Estimated by a model fitted to DFT

Fe2P-type Pd2Si(10-10)/cubic BaMoO3(110) interface; estimated r2SCAN+rVV10; work of separation 1.3 J/m²
NaCl-type ThP(100)/rhombohedral PdCoO2(01-12) interface; estimated r2SCAN+rVV10; work of separation 2.43 J/m²
hexagonal HfB2(11-20)/tetragonal Bi2O2Se(101) interface; estimated r2SCAN+rVV10 (remark: this method failed a lab check: work of separation); work of separation 1.49 J/m²
hexagonal Hf(0001)/defect chalcopyrite ZnIn2Se4(100) interface; estimated r2SCAN+rVV10 (remark: this method failed a lab check: work of separation); work of separation 2.15 J/m²
Cu3Au-type VIr3(110)/L12 TmIn3(110) interface; estimated r2SCAN+rVV10; work of separation 3.78 J/m²
P4/mmm MnIr(110) on Fm-3m LuS(100); estimated r2SCAN+rVV10; work of separation 2.9 J/m²
pyrochlore Bi2Ru2O7(100)/tetragonal Hf3Te2(001) interface; estimated r2SCAN+rVV10; work of separation 0.5 J/m²
I4/mcm W2B(211) on I4/mmm TiGa3(101); estimated r2SCAN+rVV10; work of separation 4.13 J/m²
orthorhombic CoGe2(110)/orthorhombic ScAlN2(010) [wurtzite (10-10)] interface; estimated r2SCAN+rVV10 (remark: this method failed a lab check: work of separation); work of separation 2.04 J/m²
simple cubic Po(100)/cubic TaN(100) interface; estimated r2SCAN+rVV10; work of separation 1.17 J/m²
film of Rh(001) on Sr-terminated SrMoO3(001); estimated r2SCAN+rVV10 (remark: this method has passed no lab check, and failed one on pairs that react); work of separation 1.66 J/m²
cubic Ir(100)/orthorhombic Ru5Si3(110) interface; estimated r2SCAN+rVV10; work of separation 5.39 J/m²